Surrogate-model predictions

- silicon, S replacing a Si atom beside substitutional Mo on the Si sublattice: estimated HSE06 complex binding energy for total charge +2 1.35 eV
- baddeleyite-type HfO2, first-neighbour pair formed by a single As atom replacing Hf and a single Y atom replacing Hf: ML-estimated HSE06 charge-neutral pair binding energy 3.54 eV
- 4H-SiC, As on Si's site next to Ge on C's site: ML-predicted HSE06 binding energy (positive if they attract) (As_Si(+1) + Ge_C(0) → As_Si–Ge_C(+1)) 0.26 eV
- bulk hexagonal BN, nearest-neighbor pair of an extra, interstitial potassium atom and nitrogen substituting for boron: estimated HSE06 binding energy with pair and constituents neutral 3.1 eV